Estimates, from a fitted model

For each compound: ML-estimated bandgap [eV]; ML-estimated bulk modulus [gigapascals]; ML-estimated melting point [K]; ML-estimated optical dielectric constant; ML-estimated thermal conductivity [W/m·K]
SmYbW2O9 | 4.0 130 1941 4.13 2.95
Cs2Sn0.2Pt0.8Br6 | 1.9 11 804 3.71 0.486
PrGe0.75Si0.25BO5 | 5.6 140 1663 3.36 2.71
Gd0.95Eu0.05H3O3 | 5.7 71 960 3.36 2.91
Ge0.08Pb0.97Se0.92S0.03 | 0.27 50 1181 21.6 1.02
Fe2S2(TeS3) | 1.0 54 1037 11.4 3.15
ScNiAgTe3 [P21/m] | 0.24 51 1223 14.5 0.87
Ba2Zn2AgP3 | 1.2 56 1443 10.3 1.68
Er0.07Lu0.93VO4 | 3.7 140 2034 4.00 6.9
KEuSiSe4 | 1.4 26 1115 6.0 1.03
GePPt | 0.78 180 1388 22.5 13.3
Cs0.02K0.98BC2F8 | 7.9 8 329 1.76 1.30
MoS1.4O0.6 | 1.8 70 1464 10.8 23.7
TbAg3Se3 | 1.1 56 1270 8.4 0.447
As0.1P0.9 | 0.39 27 861 10.5 9.0
KFeTe3O8 | 2.6 42 1033 4.25 1.52
CH5N2SnBr2.7I0.3 | 2.4 10 490 3.55 1.04
KVN2 | 1.6 70 1436 6.1 9.1
AgSb(PtSe3)2 | 0.9 49 994 17.0 0.93
LiTaH21S3N7 | 3.6 12 516 2.98 1.97
Hg3PS4Cl | 2.6 33 797 6.2 0.482
Cd0.05Ga0.89Sb0.95Te0.11 | 0.73 55 894 14.4 5.4
Li2Ga2SnS6 | 3.1 33 1093 4.78 2.45
monoclinic Cu5Sn2Te6.44O0.56 [C2, monoclinic] | 0.34 51 888 13.7 1.78
ZnAg7.76Cu0.24S5 | 1.2 60 1122 7.6 0.289
SrNi0.97Ca0.03O2 | 1.6 100 1914 4.33 4.06
Na3MnV3Ni4O15 | 1.8 100 1370 4.08 3.05
BaIn2PtO6 | 2.1 130 1772 4.65 3.08
Li0.3Na1.7HgO2 | 2.9 44 1004 3.52 2.65
BiTe0.95Se0.05I | 0.44 20 807 12.1 0.66
PtSb1.8Sn0.2 | 0.17 130 1298 30.0 3.14
Ga2Ge2O7 | 4.9 120 1584 3.20 7.9